Estimates, from a fitted model

Columns: ML-estimated band gap energy [electron volts]; ML-estimated atomic volume [Å³]
Hg3Sb2Se2I8: 2.1, 36.8
Ba0.05Sr0.95F2 [P4_2/mnm]: 10.8, 16.77
GaBiTe3: 0.43, 32.3
KZnCuSiAs3: 1.1, 22.5
Na2FeGe3Se8: 1.9, 26.1
Ca2ZnSeO6: 4.2, 11.63
Na2SrGeSe4: 2.7, 26.2
SnSb2H5CBr3: 2.0, 21.3